ML-r2SCAN+rVV10 with HSE06 band edges predicts that Amm2 KNbO3(010) on Pmc21 AlInN2(100) [wurtzite (11-20)] has a barrier height for holes going from KNbO3 to AlInN2 of -2.19 eV.

an ML model of an optimally tuned hybrid with spin-orbit coupling gives Y4C2SeS (P-6m2) an estimated band-gap energy of 0.65 eV.

ML-HSE06 with spin–orbit coupling predicts that the Zn0.625Hg0.375S/In0.1875Al0.625Ga0.1875As heterojunction, coherently strained to (001)-oriented InP (remark: this method failed a lab check) has a barrier height for holes going from Hg0.375Zn0.625S to In0.1875Al0.625Ga0.1875As of -0.61 eV.

ML-r2SCAN with HSE06 band edges predicts that Na on the Ge site in Cu2CdGeSe4 (P-1, triclinic) (in the growth that favours it most) (remark: further charges may be stable) has a defect formation enthalpy with the Fermi energy at midgap of 2.36 eV.

ML-r2SCAN+rVV10 predicts that amorphous Te0.39Se0.33Ge0.28 (remark: a learned potential made the glass) has a material density of 4.86 g cm⁻³.

ML-r2SCAN+rVV10 predicts that 1L-SnSe2 contacted by thallium(0001) has a W_ad (unrelaxed) of 0.75 J m⁻².

ML-r2SCAN+rVV10 predicts that Cmcm TiSi2(010) on R-3c LaAlO3(01-12) (remark: this method failed a lab check) has a work of separation (WoS) of 1.65 J m⁻².

ML-r2SCAN+rVV10 gives amorphous Ta0.65Te0.3Si0.05O2.33 (remark: a learned potential made the glass) a tensile modulus of 75 GPa.

ML-r2SCAN+U predicts that SrCoTeO5 (C2/c, monoclinic) has a hole mass of 11.8 mₑ.

ML-r2SCAN+rVV10 gives RbPbPS4 (P212121, orthorhombic) a K_0 of 20.0 GPa.

ML-DFT-r2SCAN gives Br in Mo at 800 K a ΔG_seg at grain boundaries of -1.71 eV.

ML-r2SCAN+rVV10 with HSE06 band edges predicts that a S antisite on the P site in LaP3S6 (I4/m, tetragonal) (in the growth that favours it most) (remark: further charges may be stable) has a defect formation enthalpy with the Fermi energy at midgap of 1.24 eV.